The numbers that follow are not calculations or measurements: all are machine-learned estimates of what the specified method would give. Some random noise has been added.

Checked the ML-r2SCAN work of separation after relaxation for the Au(111)/WO₃(001) (monoclinic tungsten trioxide structure) boundary decorated with H at an areal density of 2.8 nm^-2 (remark: not checked against measurements) and got 0.2 J/m^2.
We report the ML-HSE06 binding energy of the complex for neutral pair from neutral constituents (positive = bound) for the N–Ag complex (N_Ge–Agᵢ) in zincblende Si₀.₅Ge₀.₅ (F-43m, ordered alloy structure) as 2.2 eV.
The ML-HSE06 value of the trapping energy (energy released when the neutral cluster binds one more neutral interstitial) for the defect in diamond cubic Si (Fd-3m) made by adding H at an interstitial site to a dopant-vacancy complex of composition Sb4V is about 1.4 eV.
The ML-HSE06 data give the pair binding energy for neutral pair from neutral constituents (> 0 is attractive) for the (P_Ti–Ni_i) defect complex in antiferrodistortive SrTiO3 as about 1.9 eV.
The ML-HSE06 value of the trapping energy (energy released when the neutral cluster binds one more neutral interstitial) for the complex formed when an interstitial Nb atom joins a dopant-vacancy complex of composition Bi2V in diamond-cubic Ge (Fd-3m) is 2.1 eV.
When ZrC(110) (rock salt structure) coated with Cu(001), with 6.4 atoms/nm² of Zr at the boundary (remark: this method has passed no lab check, and failed one on pairs that react) is treated with ML-r2SCAN+rVV10, the interfacial work of separation is 3.2 J/m^2.
What does ML-r2SCAN give for the relaxed separation work of a layer of Mg(0001) on a substrate of Ti₂N(111) (anti-rutile structure) with Cr at 3.9 atoms per nm² sandwiched between them (remark: not checked against measurements)? 1.9 J/m^2.
With exchange and correlation described by ML-HSE06, the association energy for neutral defects (positive = bound) for the In_Si–F_Ge center in zinc-blende GeSi (F-43m, an ordered alloy) is 2.2 eV.
Turning to Sb(0001) in contact with TiSi₂(001) (C54 structure) across an interface containing a sheet density of 7.3e14 O atoms per cm² (remark: this method has passed no lab check, and failed one on pairs that react), the ML-r2SCAN+rVV10 relaxed separation energy per unit area amounts to about 0.6 J/m^2.
At the ML-HSE06 level, the pairing energy (energy released on pairing) for neutral pair from neutral constituents for the carbon–titanium complex (C_i–Ti_i) in elemental silicon-I is 1.59 eV.
For the Co–Zr complex (Co_{Si}–Zr_{Si}) in diamond cubic Si, ML-HSE06 gives the binding energy of the complex for neutral pair from neutral constituents (energy cost of separating the pair) as 1.34 eV.
